These calculated values have been blurred a little, so none is exact

Formula & Symmetry & Case & Method & Result \\
\hline
corundum (Al2O3) & - & nearest-neighbor pair of a nitrogen atom occupying an oxygen site and a Ge_Al substitution & approximate HSE06 & binding energy associated with Ge_Al(+1) + N_O(+1) → Ge_Al–N_O(+2) 0.1 eV \\
HfO2 & Pca21 & N on the O site next to a Si atom occupying a Hf site & approximate HSE06 & binding energy for N_O(-1) + Si_Hf(0) → N_O–Si_Hf(-1) 0.36 eV \\